Neural-network predictions for materials that may not exist (not first-principles results):

We ran ML-r²SCAN with HSE06's shift on amorphous As₀.₀₈Te₀.₈₁S₀.₁₁ (remark: a learned potential made the glass; this method failed a lab check) and found that its predicted Tauc gap energy E_T is 0.54 eV.